{"compound": "amorphous Si0.2Sb0.1Se0.31S0.39", "method": "ML-HSE06", "remark": "a learned potential made the glass", "estimated energy gap excluding band tails [eV]": 2.82}
{"compound": "Dy2Se3", "space_group": "No. 70", "system": "(011)-oriented surface", "method": "ML-RPBE", "RPBE ΔE_ads(*H) [eV]": 1.06}